Estimates for ideal, clean interfaces

Ni(111) coating on V-terminated V3Si(001) / estimated r²SCAN+rVV10 (remark: this method has passed no lab check, and failed one on pairs that react) / work of separation W_sep 4.31 J m-2
Fm-3m Co(111) on P4/mmm BaNb7O9(001) / estimated r²SCAN+rVV10 / work of separation W_sep 1.68 J m-2
rhombohedral CuRhO2(10-14) covered by cubic NbRh3(111) / estimated r²SCAN+rVV10 (remark: this method failed a lab check: work of separation) / work of separation W_sep 3.09 J m-2
trigonal ZrS2(0001) covered by hexagonal NbAu2(10-10) / estimated r²SCAN+rVV10 (remark: this method failed a lab check: work of separation) / work of separation W_sep 1.96 J m-2
Pna21 ZnGeN2(100) on I41/a CaWO4(101) / estimated r²SCAN+rVV10 / work of separation W_sep 1.09 J m-2
orthorhombic PtO2(010) covered by monoclinic Nb6C5(110) / estimated r²SCAN+rVV10 (remark: this method failed a lab check: work of separation) / work of separation W_sep 4.33 J m-2
Rh(001) coating on Ta-terminated Ta2N(10−11) / estimated r²SCAN+rVV10 (remark: this method has passed no lab check, and failed one on pairs that react) / work of separation W_sep 6.02 J m-2
Pm-3m Ti3InN(100) on P4/nmm SnO(001) / estimated r²SCAN+rVV10 (remark: this method failed a lab check: work of separation) / work of separation W_sep 0.95 J m-2